Surrogate-model predictions

| Compound | Functional | Remark | Work of separation (WoS) [J/m^2] |
|---|---|---|---|
| orthorhombic Cs<sub>2</sub>S<sub>3</sub>(110) with a hexagonal Zr<sub>5</sub>Si<sub>3</sub>(0001) overlayer | ML-r2SCAN+rVV10 | this method failed a lab check: work of separation | 1.49 |
| I4/mmm WSi2(110) on P-3c1 Mg4Ta2O9(0001) | ML-r2SCAN+rVV10 | this method failed a lab check: work of separation | 0.89 |